Surrogate-model predictions for materials that may not exist (not first-principles results)

Compound & Symmetry & Case & Method & Remark & Result \\
\hline
interface of InGaAs (81.25% In) with HgCdS (18.75% Hg), (001) orientation, at the in-plane lattice constant of In₀.₇₅Al₀.₂₅As & - & - & ML-HSE06 with spin–orbit coupling & this method failed a lab check & CBO (Hg₀.₁₈₇₅Cd₀.₈₁₂₅S relative to In₀.₈₁₂₅Ga₀.₁₈₇₅As) 0.12 eV \\
amorphous Ti66B24Hf10 & - & - & ML-r2SCAN & a learned potential made the glass; the modulus is about 15% above a fully relaxed glass's & Young's modulus 131 GPa \\
amorphous Se-Sb-Ge (37 at.% Sb and 8 at.% Ge, balance Se) & - & - & ML-r2SCAN+rVV10 & a learned potential made the glass & ρ 5.13 g/cm³ \\
Ti₄CrC₃ (titanium chromium carbide) & P6₃/mmc & - & ML-r2SCAN & - & bulk modulus K 181 GPa \\
CuSnTeO₆ & P312 & - & ML-r2SCAN & without LO-TO splitting & top zone-centre optical mode 705 cm-1 \\
ZnCu₂GeSe₂O₂ & Pmn2₁ & Sb incorporated on the Ge sublattice (Sb_Ge), at the allowed chemical potentials that minimize its formation energy & ML-r2SCAN with HSE06 band edges & further charges may be stable & defect formation energy at mid-gap 1.56 eV \\
RbCuCO₃F & P6̄2m & - & ML-r2SCAN & - & bulk modulus K 50.4 GPa \\
SrAgAs (strontium silver arsenide) & P6₃/mmc & (101̄2) surface & ML-r2SCAN & - & nitrogen adsorption energy calculated with the r²SCAN functional 1.43 eV \\
GaInLiAgSe₄ & I4̄ & Ag vacancy (V_Ag) & ML-DD-RSH-CAM & further charges may be stable & (0/−) thermodynamic transition level above the valence band edge 0.22 eV \\
film of Pt (001) on brookite-structured TiO₂ (001) & - & - & ML-r2SCAN+rVV10 with HSE06 band edges & - & Ec − EF at the interface 1.12 eV \\
In0.375Ga0.625As0.4375Sb0.5625/MgS0.625Te0.375 on InP(110) & - & - & ML-HSE06 with spin–orbit coupling & this method failed a lab check & VBO (In₀.₃₇₅Ga₀.₆₂₅As₀.₄₃₇₅Sb₀.₅₆₂₅ relative to MgS₀.₆₂₅Te₀.₃₇₅) 1.70 eV \\
amorphous Te78Hf14Al8 oxide & - & - & ML-r2SCAN with HSE06's shift & a learned potential made the glass; this method failed a lab check & predicted E_Tauc 3.68 eV \\
Pd₃Se₄ (palladium selenide) & C2/m & (110) surface & ML-r2SCAN+rVV10 & - & surface formation energy 0.64 J m-2 \\
Sn12Ga11Si2P23 & C2 & - & ML-GW (G0W0 from r2SCAN) & - & predicted band gap 1.23 eV \\
lanthanum dysprosium oxide (LaDyO₃) & Pnma & - & ML-r2SCAN & - & electron band mass 3.8 m₀ \\
SnDySbO₆ & P312 & neutral O vacancy (V_O), O-rich & ML-r2SCAN+U & - & E_form 4.27 eV \\
Lu₂TiO₅ (lutetium titanium oxide) & C2/c & - & ML-r2SCAN & - & electron band mass 4.3 m₀ \\
NaAlP (sodium aluminum phosphide) & C2/m & - & ML-DD-r2SCANH with spin-orbit coupling & - & predicted band gap 1.57 eV \\
Be5Al6O14 & P1 & Be and Al on each other's sites, charge: 0 & ML-r2SCAN & - & formation energy of a close antisite pair 1.19 eV \\
Tm2MgGe2 & P4/mbm & (201) surface & ML-r2SCAN & - & electron work function 3.85 eV \\
amorphous Sb14Ga14Te72 & - & - & ML-r2SCAN & a learned potential made the glass & static k value 32.6 \\
Au(001) on TiSi2(111) (C54 structure) & - & - & ML-r2SCAN+rVV10 & this method failed a lab check & separation work 2.39 J m-2 \\
Sn₂La₂As₂P₃H & P2₁ & - & ML-r2SCAN & - & average LTC at 300 K excluding isotope scattering, from r2SCAN Boltzmann transport calculations 3.5 W/(m K) \\
KTlSe₂H₂ & I4/m & - & ML-r2SCAN & - & predicted band gap 2.01 eV \\
CeLiSeS & P4₁ & - & ML-r2SCAN+rVV10 & - & hole effective mass mp* 36 m₀ \\
intermetallic YIrCu & Pnma & neutral Ir vacancy (V_Ir), Ir-rich & ML-r2SCAN & - & E_form 1.49 eV \\
copper germanium telluride (Cu₂GeTe₃) & Imm2 & - & ML-r2SCAN & - & αV/3 at 300 K 10.8 10⁻⁶/K \\
La₂O₃ & P4/mmm & - & ML-r2SCAN & - & G-modulus 39.2 GPa \\
film of Pt (001) on NiSi₂ (110) & - & - & ML-r2SCAN+rVV10 & this method failed a lab check & separation work 4.61 J m-2 \\
intermetallic CaPd₄Sn₆(102) surface & I4̄2m & - & ML-r2SCAN & - & surface formation energy 0.72 J m-2 \\
intermetallic LaPtTa₄ & Cmcm & - & ML-r2SCAN & - & G-modulus 47.2 GPa \\
Al2TlInHgF12 & P-1 & - & ML-r2SCAN & - & hole effective mass mp* 6.4 m₀ \\